Calculated results with some random noise added

Crystal	Case	Theory	Long-range migration barrier (in all three dimensions) [eV]
rhombohedral LaAlO3	interstitial C with charge -2	approximate r2SCAN	2.54